* Sr2Ca4N3Cl3 (space group P-3m1), Cl migration by the vacancy mechanism, charge: -1, path: the easiest: ML-HSE06 on a learned potential's paths migration energy 1.3 eV
* Fe3Ge (space group Pm-3m), Fe migration by the interstitial mechanism, path: the easiest: ML-r2SCAN on a learned potential's paths migration energy 0.4 eV
* GeMgS₄Zn (space group I4̄), Mg diffusing interstitially, ion charge: 2, path: the easiest: ML-r2SCAN on a learned potential's paths migration energy 0.9 eV
* O₆RaV₂ (space group C222), vacancy-mediated Ra self-diffusion, ion charge: 2, path: the easiest: ML-r2SCAN on a learned potential's paths migration energy 1.7 eV
* CdGaSbSe (space group R3m), vacancy-mediated Cd self-diffusion, ion charge: 2, path: the easiest: ML-r2SCAN+rVV10 on a learned potential's paths migration energy 0.8 eV
* BaNi₂S₃ (space group P4₁2₁2), vacancy-mediated Ni self-diffusion, ion charge: 2, path: the easiest: ML-r2SCAN+rVV10 on a learned potential's paths migration energy 1.0 eV
* CuAlO2 (space group R-3m), Cu migration by the interstitial mechanism, charge: 1, path: the easiest: ML-r2SCAN on a learned potential's paths migration energy 0.2 eV
* Cu₂MgY₂ (space group P4/mbm), Cu diffusing interstitially, path: the easiest: ML-r2SCAN on a learned potential's paths migration energy 0.3 eV
* As₂La₄N₄SeSn₅Th₂ (space group Pm), vacancy-mediated N self-diffusion, path: the easiest: ML-r2SCAN on a learned potential's paths migration energy 1.5 eV
* Y3Ru2Au (space group P4/mmm), Au migration by the interstitial mechanism, path: the easiest: ML-r2SCAN on a learned potential's paths migration energy 0.5 eV
* KMo₂NaO₁₀W (space group P2₁2₁2₁), vacancy-mediated K self-diffusion, ion charge: 2, path: the easiest: ML-HSE06 on a learned potential's paths migration energy 1.1 eV
* MgBeSi2Ag4Te8 (space group Amm2), Te migration by the interstitial mechanism, path: the easiest: ML-r2SCAN+rVV10 on a learned potential's paths migration energy 0.3 eV
* CuLa (space group Pm3̄m), vacancy-mediated Cu self-diffusion, path: the easiest: ML-r2SCAN on a learned potential's paths migration energy 0.7 eV
* AsLiSiTe (space group Pca2₁), Si diffusing interstitially, ion charge: 3, path: the easiest: ML-r2SCAN on a learned potential's paths migration energy 0.5 eV
* Zr2Ni3P3 (space group Pnma), Zr migration by the vacancy mechanism, path: the easiest: ML-r2SCAN on a learned potential's paths migration energy 2.9 eV
* CsFSe₂Th (space group P2₁/m), Cs diffusing interstitially, ion charge: 1, path: the easiest: ML-r2SCAN+rVV10 on a learned potential's paths migration energy 0.2 eV
* Au₂KSb₂ (space group P4/nmm), vacancy-mediated Au self-diffusion, path: the easiest: ML-r2SCAN on a learned potential's paths migration energy 0.6 eV
* barium ruthenium trioxide (space group R3), vacancy-mediated O self-diffusion, path: the easiest: ML-r2SCAN on a learned potential's paths migration energy 1.3 eV
* ordered TlAs₀.₈₇₅P₀.₁₂₅ (space group F4̄3m), vacancy-mediated Tl self-diffusion, ion charge: 3, path: the easiest: ML-r2SCAN+rVV10 on a learned potential's paths migration energy 1.1 eV
* As₂BiLiO₇ (space group C2), Bi diffusing interstitially, ion charge: 2, path: the easiest: ML-r2SCAN on a learned potential's paths migration energy 0.7 eV
* FSb₃Sr₅ (space group I4/mcm), vacancy-mediated F self-diffusion, ion charge: -1, path: the easiest: ML-r2SCAN+rVV10 on a learned potential's paths migration energy 2.2 eV
* O₁₄PSb₆Ta (space group Pbcm), Sb diffusing interstitially, ion charge: 3, path: the easiest: ML-HSE06 on a learned potential's paths migration energy 0.8 eV
* ordered Hf₀.₅Ti₀.₅O₂ (space group P1̄), vacancy-mediated O self-diffusion, ion charge: -2, path: the easiest: ML-r2SCAN on a learned potential's paths migration energy 0.7 eV
* In₂P₂Sr (space group C2/m), vacancy-mediated Sr self-diffusion, path: the easiest: ML-r2SCAN+rVV10 on a learned potential's paths migration energy 1.3 eV
* Mn2B7 (space group Pbam), B migration by the vacancy mechanism, path: the easiest: ML-r2SCAN on a learned potential's paths migration energy 1.0 eV
* rhenium(IV) oxide (space group P2₁/c), vacancy-mediated O self-diffusion, ion charge: -2, path: the easiest: ML-HSE06 on a learned potential's paths migration energy 2.1 eV
* SSn₂ (space group P4/nmm), vacancy-mediated S self-diffusion, path: the easiest: ML-r2SCAN+rVV10 on a learned potential's paths migration energy 0.9 eV
* Cu₃Nb₂O₈ (space group P1̄), vacancy-mediated Cu self-diffusion, ion charge: 2, path: the easiest: ML-r2SCAN on a learned potential's paths migration energy 1.0 eV
* Sc₂SeTe₂ (space group Cmc2₁), vacancy-mediated Te self-diffusion, ion charge: 1, path: the easiest: ML-HSE06 on a learned potential's paths migration energy 1.5 eV
* AlCo₄Y (space group P6̄m2), Y diffusing interstitially, path: the easiest: ML-r2SCAN on a learned potential's paths migration energy 0.9 eV
* Au₂Na₃Te₅ (space group P1̄), Na diffusing interstitially, ion charge: 1, path: the easiest: ML-r2SCAN on a learned potential's paths migration energy 0.2 eV
* Ta3W4 (space group I4/mmm), W migration by the vacancy mechanism, path: the easiest: ML-r2SCAN on a learned potential's paths migration energy 2.6 eV